{"formula": "VCd4As3O14", "sg": "C2/c", "case": "neutral O vacancy", "xc": "ML-r2SCAN", "change in total cell magnetization due to one vacancy [Bohr magnetons]": 0.000}
{"formula": "KBe₄TaO₇", "sg": "P6₃mc, #186", "xc": "ML-r2SCAN", "volume [Å³ per atom]": 9.37}
{"formula": "Ca₂CuGa₂Ge", "sg": "P4, #75", "xc": "ML-r2SCAN", "density of states at the Fermi level [per eV per atom]": 0.310}
{"formula": "Mg3Zn2O5", "sg": "I4/mmm", "xc": "ML-r2SCAN shifted to the HSE06 gap", "ideal PCE at 0.5 μm absorber thickness (direct transitions only) [%]": 0.0}
{"formula": "KZnAcF₆", "sg": "P2₁/m, #11", "xc": "ML-r2SCAN shifted to the HSE06 gap", "birefringence at 589 nm": 0.0113}
{"formula": "Mn3Ni", "sg": "P4/mmm", "xc": "ML-r2SCAN", "imaginary part of the interband dielectric function at 1 eV": 19.7}
{"formula": "KY₆In₂AgS₁₃", "sg": "Imm2, #44", "xc": "ML-r2SCANh", "volume [Å³ per atom]": 24.8}
{"formula": "SrMnAs2O7", "sg": "P21/c", "case": "(11-1) surface", "xc": "ML-r2SCAN+U", "scalar surface stress ½ Tr f (positive if tensile) [N/m]": 0.43}
{"formula": "ZnZrTiO₅", "sg": "P312, #149", "xc": "ML-r2SCAN", "width of the widest forbidden frequency range between phonon bands [1/cm]": 14}
{"formula": "Zr5MnZn3Ag", "sg": "I-42d", "xc": "ML-r2SCAN", "imaginary part of the interband dielectric function at 3 eV": 14.3}
{"formula": "RbAuGeSe₃", "sg": "C2/m, #12", "xc": "ML-r2SCAN shifted to the HSE06 gap", "RI at 589 nm (along c)": 2.74}
{"formula": "KGdO₂", "sg": "R3̄m, #166", "xc": "ML-HSE06", "magnetization [T]": 0.000}
{"formula": "Sc₂Sn₂O₇(001) surface", "sg": "I4/mcm, #140", "xc": "ML-r2SCAN", "occupied surface-state level above the bulk VBM [eV]": 0.414}
{"formula": "CsGdGe₃Pb₈S₁₄", "sg": "P2₁, #4", "xc": "ML-r2SCAN+rVV10", "13 component of the elastic stiffness tensor in Voigt notation [GPa]": 22}
{"formula": "Zr₄MgGe₅", "sg": "P4/mmm, #123", "xc": "ML-r2SCAN", "reflectance at the local minimum of the reflection spectrum [%]": 49.8}
{"formula": "half-Heusler DyNiBi", "xc": "ML-r2SCAN", "maximum harvesting FOM (e_31,f)²/(ε_0ε_r) [GPa]": 0.37}